Learned estimates of DFT results for known or invented materials (not simulated directly).

Ni2B (Pnma) by ML-DFT (r2SCAN) → Drude plasma frequency 3.95 eV
Sb dissolved in Co (hcp) at 900 K by ML-DFT (r2SCAN) → intergranular segregation free energy -0.58 eV